Please note that all values here are machine-learned estimates of the indicated method's results, not actual calculations or measurements. Some random noise has been added.

The interfacial segregation energy for an extra Hf atom between lattice sites placed at the Mo-on-SiGe(001) interface (remark: an idealized interface), according to estimated r2SCAN, is -3.2 eV.
Within the estimated r2SCAN approximation, the interface segregation energy (referenced to the dopant inside the semiconductor, negative if the best interface site attracts it) for Ga on a host lattice site at the interface of Ti3Rh5 on Si(110) (remark: an idealized interface) takes the value -0.6 eV.
The dopant segregation energy (best interface site relative to the semiconductor interior, negative if the interface is preferred) that estimated r2SCAN assigns to the H interstitial at the interface that Si(001) forms with amorphous Ta0.7Ga0.3O2.2 (remark: an idealized interface; a learned potential made the glass) is about -1.9 eV.
The segregation energy (dopant energy at the best interface site minus that inside the semiconductor) obtained with estimated r2SCAN for substitutional Ga at the interface of Si(001) with an overlayer of Gd (remark: an idealized interface) is about -0.9 eV.
The dopant segregation energy (best interface site relative to the semiconductor interior, negative if the interface is preferred) that estimated r2SCAN assigns to one Ni atom in an interstitial position sitting between the Ca5Ge3 (relaxed from COD 1525750) film and the Si(001) surface (remark: an idealized interface) is -0.9 eV.
We consider vanadium at an interstitial site at the SiGe(001) face beneath a layer of NbSi2 (remark: an idealized interface), for which the estimated r2SCAN bulk-to-interface transfer energy (dopant energy at the best interface site minus that in the semiconductor) is -2.5 eV.
Our estimated r2SCAN estimate of the segregation energy for the Al_i defect at the Si(001) face beneath a layer of TiGa3 (remark: an idealized interface) is about -1.7 eV.
For a single Mn interstitial in the interfacial region of AgZn/Si(111) (remark: an idealized interface), the estimated r2SCAN dopant segregation energy (best interface site relative to the semiconductor interior, negative if the interface is preferred) is -1.55 eV.
Estimated r2SCAN puts the segregation energy per atom (most stable interface position minus a position inside the semiconductor) for Zn on Si(111) with an extra Hf atom between lattice sites at the interface (remark: an idealized interface) at -2.7 eV.
The estimated r2SCAN functional places the segregation energy (dopant energy at the best interface site minus that inside the semiconductor) for an extra Na atom between lattice sites at the plane of contact between amorphous CaO and Si(001) (remark: an idealized interface; a learned potential made the glass) at -2.27 eV.
If you need the interfacial segregation energy for a single B interstitial where Cu meets Si(001) (remark: an idealized interface), estimated r2SCAN gives about -3.0 eV.
For a system consisting of the Sb-on-Si substitution at the interface of SiGe3(001) with an overlayer of amorphous Dy0.6Hf0.4O1.7 (remark: an idealized interface; a learned potential made the glass), the estimated r2SCAN interface segregation energy (lowest-energy interface site minus semiconductor bulk site) is about -1.0 eV.
Estimated r2SCAN solute segregation energy (energy with the dopant at its preferred interface site less that with it in the semiconductor) for an interstitial Sc atom located at the Si(001)/BaSi boundary (remark: an idealized interface): about -2.0 eV.
The minimum segregation energy (interface minus semiconductor interior, at the most favourable site) obtained with estimated r2SCAN for the O interstitial located at the Si(111)/Mo8P5 boundary (remark: an idealized interface) is -0.8 eV.
The value we adopt for the estimated r2SCAN interface segregation energy (lowest-energy interface site minus semiconductor bulk site) of interstitial Ni at the interface of Mo on Si(110) (remark: an idealized interface) is about -1.46 eV.
Evaluating the segregation energy (energy change on moving the dopant from inside the semiconductor to its most stable interface site) for a single P atom replacing Si placed at the Sc5Si3 (Mn5Si3 type)-on-SiGe(001) interface (remark: an idealized interface) with estimated r2SCAN gives -2.0 eV.
We report the estimated r2SCAN interface segregation energy (lowest-energy interface site minus semiconductor bulk site) for the C-on-Ge substitution placed at the Ti-on-Ge(001) interface (remark: an idealized interface) as about -3.3 eV.
Within estimated r2SCAN, the interfacial segregation energy (energy at the preferred interface site, taking the semiconductor interior as zero) for Ge on a host lattice site at the interface of Si(111) with an overlayer of PdCu3 (remark: an idealized interface) comes to about 0.0 eV.
